La2CaAu6 (#191) by ML-DFT-r2SCAN -> shear elastic modulus 16 GPa